README: all listed values are machine-learned estimates of what the stated method would give and should not be cited as calculations or measurements. Some random noise has been added.

The short answer is that the ML-r2SCAN+rVV10 interfacial work of separation for Au(001)/Ni2B(112) (CuAl2 structure) with H at an areal density of 5.9 nm^-2 between film and substrate (remark: this method has passed no lab check, and failed one on pairs that react) is about 2.4 J/m².
As for the Re(0001)/Ta-ended Ta2B(001) (CuAl2 structure) interface with 5.0 S atoms per square nanometre (remark: this method has passed no lab check, and failed one on pairs that react), the relaxed interfacial work of separation with ML-r2SCAN+rVV10 comes out at 2.8 J/m².
With exchange and correlation described by ML-r2SCAN, the separation energy per unit area (after relaxation, impurity kept on the side that minimizes the energy) for the Ir(111)/anti-CdI2-type Ta2C(0001) stack with S at 0.11 monolayer coverage between the layers (remark: not checked against measurements) is about 4.2 J/m².
For an overlayer of Cu(111) on In2O3(0001) (corundum structure) with 6.4e14 H atoms per square centimetre at the buried interface (remark: this method failed a lab check: a work of adhesion's change between two substrates), the relaxed work of adhesion expected from ML-r2SCAN+rVV10 is 0.9 J/m².
The ML-r2SCAN prediction for the work of separation of a film of Ag(111) on tugarinovite-type MoO2(010) with 0.87 ML of Cl at the interface (remark: not checked against measurements) is about 0.9 J/m².
[ML-r2SCAN+rVV10] The relaxed adhesion energy (work per area to split the interface, minimized over which surface keeps the impurity) for the NiAl(110)/YB2(10-11) (aluminium diboride structure) stack with 6.3e14 Al atoms per square centimetre between the layers (remark: this method has passed no lab check, and failed one on pairs that react) is 2.2 J/m2.
Checked the ML-r2SCAN+rVV10 work of separation after relaxation for MoSi2(101) (molybdenum disilicide structure) coated with Tl(0001), with 0.22 ML of Al at the boundary (remark: this method has passed no lab check, and failed one on pairs that react) and got about 1.4 J/m².
In the ML-r2SCAN description of Tl(0001) on PtCoO2(11-20) (delafossite structure) with 10.4 atoms/nm² of C between them (remark: not checked against measurements), the interfacial work of separation (both surfaces relaxed, impurity retained by the one that binds it more strongly) is about 0.09 J/m2.
